The (100) surface of Ca4Cu2Zn3 (C2/m) was studied in ML-DFT (r2SCAN), where its work function equals 2.75 eV.
The (1 3 0) facet of Ru₃Se₄Tl (Cmmm, No. 65) was studied in ML-r²SCAN+rVV10, where its work function equals 4.61 eV.
Within ML-DFT (PBEsol), the (1 1 0) facet of AgPt₃Zr₈ (P4/mmm, No. 123) is found to have a work function of 3.83 eV.
Within ML-DFT (r2SCAN), the (1 0 5) facet of FeSi₂ (I4/mmm, No. 139) is found to have a work function of 4.78 eV.